# ML estimates for known or invented materials

Ga₄Ge₃O₁₂ (space group No. 62) by ML-hybrid DFT (HSE06) -> E_f -1.8 eV/atom